Properties predicted by machine learning for known or invented materials.

At the ML-r2SCAN with HSE06 band edges level, interstitial S in Zn4NiS5 (I-4m2) (in the growth that favours it most) (remark: further charges may be stable) shows a formation energy with Fermi level at valence band top (charge +1) of 1.57 eV.

At the ML-r2SCAN with HSE06 band edges level, an As atom occupying a Sn lattice site in Ba2Sn (Pnma, orthorhombic) (at the chemical potential limit most favorable to the defect) (remark: further charges may be stable) shows a formation energy with Fermi level at valence band top (charge +1) of -0.21 eV.

At the ML-r2SCAN with HSE06 band edges level, Ga on Se's site in Sn4TeSe7 (R3m) (in the growth that favours it most) (remark: further charges may be stable) shows a formation energy with Fermi level at valence band top (charge +1) of 0.98 eV.

At the ML-r2SCAN with HSE06 band edges level, an O atom occupying an As lattice site in ordered BeGeAs1.5P0.5 (C2, monoclinic) (at the chemical potential limit most favorable to the defect) (remark: further charges may be stable) shows a formation energy with Fermi level at valence band top (charge +1) of 3.79 eV.